Crystal & Space group & Method & Result \\
\hline
BaSrDySbO6 (100) surface & #216 & ML-r2SCAN & surface energy 1.2 J/m² \\
MgSc4In3Cu2Pd & #13 & ML-PBEsol & estimated band gap 0.0 eV \\